Machine-learning estimates, not calculations

| Compound | Method | Remark | Interfacial work of separation [J m-2] |
|---|---|---|---|
| CuS2(100) (Pa-3) deposited on NaHoS2(10-14) (R-3m) | ML-estimated r2SCAN+rVV10 | this method failed a lab check: work of separation | 0.58 |
| Bi3Se4(0001) (R-3m) deposited on CaWO4(001) (I41/a) | ML-estimated r2SCAN+rVV10 | this method failed a lab check: work of separation | 0.29 |
| interface between Ga(010) and rock salt-structured TaN(001) | ML-estimated r2SCAN+rVV10 | this method has passed no lab check, and failed one on pairs that react | 1.83 |
| R-3m RbYS2(0001) on Immm K2PtS2(011) | ML-estimated r2SCAN+rVV10 | - | 0.42 |
| YMg(110) (Pm-3m) deposited on HfSi(001) (Pnma) | ML-estimated r2SCAN+rVV10 | - | 2.38 |
| Sb2Te3(0001) (R-3m) deposited on LaSeF(0001) (P63/mmc) | ML-estimated r2SCAN+rVV10 | - | 0.37 |
| P63/mmc WB2(0001) on Cmcm YGe3(010) | ML-estimated r2SCAN+rVV10 | - | 4.24 |
| Ag2BaS2(0001) (P-3m1) deposited on Th3N4(0001) (R-3m) | ML-estimated r2SCAN+rVV10 | - | 0.91 |